Estimated by a model fitted to DFT

When the TaTe$_{2}$(20$\bar{1}$) [C2/m]/PdF$_{4}$(100) [Fdd2] interface is calculated with ML-predicted r2SCAN+rVV10 (remark: this method failed a lab check: work of separation), the W$_{sep}$ is 1.09 J m⁻². We ran ML-predicted r2SCAN+rVV10 on the PdAs$_{2}$(100) [Pa$\bar{3}$]/Ta(100) [Im$\bar{3}$m] interface and found that its W$_{sep}$ is 3.88 J m⁻².